Estimated by a model fitted to DFT

The nearest-neighbour configuration of the Mn-on-Al substitution and In at a site normally held by Al in 2H-AlN was studied in ML-predicted HSE06, where its binding energy (positive if they attract) (In_Al(0) + Mn_Al(+1) → In_Al–Mn_Al(+1)) equals 0.07 eV.
The F_i defect in the first coordination shell of K at a site normally held by C in 3C-SiC (space group F-43m) was studied in ML-estimated HSE06, where its binding energy for all-neutral constituents equals 3.26 eV.
Within ML-predicted HSE06, an extra, interstitial Cu atom beside Ca in place of one Si atom in diamond cubic Si (space group Fd-3m) is found to have a binding energy evaluated at the valence band's top of 0.65 eV.
A complex of O in place of one S atom and a Li_i interstitial in 2H-MoS2 (space group P63/mmc) was studied in ML-HSE06, where its pair binding energy for a Fermi level at the valence band's top equals 0.09 eV.
The Be_In-Be_i pair in bixbyite In2O3 (space group Ia-3) was studied in estimated HSE06, where its binding energy, neutral complex from neutral partners equals 3.25 eV.
Te on O's site next to interstitial vanadium (V, which isn't a vacancy) in HfO2 (space group Pca21) was studied in estimated HSE06, where its binding energy (positive if they attract) (Te_O(0) + vanadium_i(-2) → Te_O–vanadium_i(-2)) equals 0.83 eV.
A La_Al substitution paired with interstitial copper in α-Al2O3 was studied in ML-estimated HSE06, where its charge-conserving binding energy for La_Al(0) + Cu_i(-1) → La_Al–Cu_i(-1) equals 0.76 eV.
Within estimated HSE06, Hf on Ga's site next to Hf on Ga's site in wurtzite GaN (space group P63mc) is found to have a binding energy of the +1 complex of -0.17 eV.